# A fitted model's guesses for possibly hypothetical materials

[ML-DFT-r2SCAN] amorphous SiO2/HfO2 with a mixed-oxide dipole layer (50% Po, 50% Ti) (remark: a learned potential made the glass; this method failed a lab check; the HfO2 is largely crystalline): ΔVth = -0.74 V
[ML-DFT-r2SCAN] amorphous SiO2/HfO2 with a mixed-oxide dipole layer (75% Ra, 25% Ti) (remark: a learned potential made the glass; this method failed a lab check; the HfO2 is largely crystalline): ΔVth = -0.93 V
[ML-DFT-r2SCAN] amorphous SiO2/HfO2 with a mixed-oxide dipole layer (50% Be, 50% Mg) (remark: a learned potential made the glass; this method failed a lab check; the HfO2 is largely crystalline): ΔVth = -0.15 V
[ML-DFT-r2SCAN] amorphous SiO2/HfO2 with a mixed-oxide dipole layer (75% Mo, 25% V) (remark: a learned potential made the glass; this method failed a lab check; the HfO2 is largely crystalline): ΔVth = -0.24 V
[ML-DFT-r2SCAN] amorphous SiO2/HfO2 with an oxide layer of 75% P and 25% Nb (remark: a learned potential made the glass; this method failed a lab check; the HfO2 is largely crystalline): ΔVth = -0.47 V
[ML-DFT-r2SCAN] a-SiO2/WO_x/a-HfO2 (remark: a learned potential made the glass; this method failed a lab check; the HfO2 is largely crystalline): ΔVth = -0.22 V
[ML-DFT-r2SCAN] amorphous SiO2/HfO2 with a mixed-oxide dipole layer (50% Ba, 50% Pa) (remark: a learned potential made the glass; this method failed a lab check; the HfO2 is largely crystalline): ΔVth = -0.69 V
[ML-DFT-r2SCAN] amorphous SiO2/HfO2 with a mixed-oxide dipole layer (50% Ca, 50% Na) (remark: a learned potential made the glass; this method failed a lab check; the HfO2 is largely crystalline): ΔVth = -1.26 V
[ML-DFT-r2SCAN] amorphous SiO2/HfO2 with a mixed-oxide dipole layer (75% Ge, 25% Pm) (remark: a learned potential made the glass; this method failed a lab check; the HfO2 is largely crystalline): ΔVth = -0.18 V
[ML-DFT-r2SCAN] amorphous SiO2/HfO2 with a mixed-oxide dipole layer (50% Ho, 50% Tl) (remark: a learned potential made the glass; this method failed a lab check; the HfO2 is largely crystalline): ΔVth = -0.78 V
[ML-DFT-r2SCAN] amorphous SiO2/HfO2 with a mixed-oxide dipole layer (50% Nb, 50% Tl) (remark: a learned potential made the glass; this method failed a lab check; the HfO2 is largely crystalline): ΔVth = -0.64 V
[ML-DFT-r2SCAN] amorphous SiO2/HfO2 with a mixed-oxide dipole layer (75% Sr, 25% Pr) (remark: a learned potential made the glass; this method failed a lab check; the HfO2 is largely crystalline): ΔVth = -1.05 V
[ML-DFT-r2SCAN] a-SiO2/(Sn,W)Ox/a-HfO2 (interlayer with Sn:W = 50:50 and 10.9×10¹⁴ cations cm⁻²) (remark: a learned potential made the glass; this method failed a lab check; the HfO2 is largely crystalline): ΔVth = -0.22 V
[ML-DFT-r2SCAN] amorphous SiO2/HfO2 with a mixed-oxide dipole layer (50% Al, 50% Na) (remark: a learned potential made the glass; this method failed a lab check; the HfO2 is largely crystalline): ΔVth = -0.85 V
[ML-DFT-r2SCAN] amorphous SiO2/HfO2 with an oxide layer of 50% Gd and 50% Ti, at 3.6×10¹⁴ cations/cm² (remark: a learned potential made the glass; this method failed a lab check; the HfO2 is largely crystalline): ΔVth = -0.22 V
[ML-DFT-r2SCAN] amorphous SiO2/HfO2 with a mixed-oxide dipole layer (75% Nb, 25% P) (remark: a learned potential made the glass; this method failed a lab check; the HfO2 is largely crystalline): ΔVth = -0.33 V
[ML-DFT-r2SCAN] a-SiO2/PmO_x/a-HfO2 (10.9×10¹⁴ Pm atoms/cm² in the interlayer) (remark: a learned potential made the glass; this method failed a lab check; the HfO2 is largely crystalline): ΔVth = -0.55 V
[ML-DFT-r2SCAN] amorphous SiO2/HfO2 with a mixed-oxide dipole layer (75% Lu, 25% U) (remark: a learned potential made the glass; this method failed a lab check; the HfO2 is largely crystalline): ΔVth = -0.14 V
[ML-DFT-r2SCAN] amorphous SiO2/HfO2 with an oxide layer of 75% Ti and 25% Dy (remark: a learned potential made the glass; this method failed a lab check; the HfO2 is largely crystalline): ΔVth = -0.12 V
[ML-DFT-r2SCAN] amorphous SiO2/HfO2 with an oxide layer of 75% Eu and 25% Ba (remark: a learned potential made the glass; this method failed a lab check; the HfO2 is largely crystalline): ΔVth = -0.71 V
[ML-DFT-r2SCAN] amorphous SiO2/HfO2 with a mixed-oxide dipole layer (75% Tl, 25% Zr) (remark: a learned potential made the glass; this method failed a lab check; the HfO2 is largely crystalline): ΔVth = -0.98 V
[ML-DFT-r2SCAN] amorphous SiO2/HfO2 with a mixed-oxide dipole layer (75% Ta, 25% V) (remark: a learned potential made the glass; this method failed a lab check; the HfO2 is largely crystalline): ΔVth = -0.29 V
[ML-DFT-r2SCAN] amorphous SiO2/HfO2 with a mixed-oxide dipole layer (75% Sn, 25% Tc) (remark: a learned potential made the glass; this method failed a lab check; the HfO2 is largely crystalline): ΔVth = -0.07 V
[ML-DFT-r2SCAN] amorphous SiO2/HfO2 with a mixed-oxide dipole layer (50% Li, 50% Tm) (remark: a learned potential made the glass; this method failed a lab check; the HfO2 is largely crystalline): ΔVth = -0.64 V